These calculated values have been blurred a little, so none is exact.

The approximate DFT (r2SCAN) data give the segregation energy (from the interior of AlN) for AlN on (0001) GaN with P substitution for N at the interface (0.71·10¹⁴ at./cm²) as about -1.36 eV.
For a system consisting of Tl replacing Ge or Si at the interface between Ge and the Si(001) substrate (0.84·10¹⁴ at./cm²), the approximate DFT (r2SCAN) segregation energy (from the interior of Ge) is about 0.1 eV.
Note that the approximate DFT (r2SCAN) segregation energy (from the interior of Si) for Zn replacing Ge or Si at the interface between Ge and the Si(001) substrate (0.84·10¹⁴ at./cm²) is -0.84 eV.
We consider Al- or Ga-site Si at the Al₀.₂₅Ga₀.₇₅As-on-GaAs(001) interface (0.78·10¹⁴ at./cm²), for which the approximate DFT (r2SCAN) segregation energy (from the interior of Al0.25Ga0.75As) is 0.0 eV.
Within approximate DFT (r2SCAN), the segregation energy (from the interior of Si) for Al in place of Ge or Si at the interface of Si on Si0.75Ge0.25(001) (1.66×10¹⁴ per cm²) (remark: the alloy is an ordered stand-in) comes to -0.12 eV.
Approximate DFT (r2SCAN) segregation energy (from the interior of GaAs) for As- or P-site N at the In₀.₅Ga₀.₅P-on-GaAs(001) interface (0.78·10¹⁴ at./cm²): -0.2 eV.
Estimated segregation energy (from the interior of Si) for Te in place of Ge or Si at the interface of Si0.5Ge0.5 on Si(110) (1.19×10¹⁴ per cm²) (remark: the alloy is an ordered stand-in) (approximate hybrid DFT (HSE06)): -0.07 eV.
Q: What is the approximate hybrid DFT (HSE06) segregation energy (from the interior of Si0.5Ge0.5) for Br_i at the Si₀.₅Ge₀.₅/Ge(001) heterointerface (1.55·10¹⁴ at./cm²) (remark: the alloy is an ordered stand-in)? A: about -0.1 eV.
We consider Al₀.₂₅Ga₀.₇₅As on (001) GaAs with Bi substitution for As at the interface (0.78·10¹⁴ at./cm²), for which the approximate DFT (r2SCAN) segregation energy (from the interior of GaAs) is about -0.07 eV.
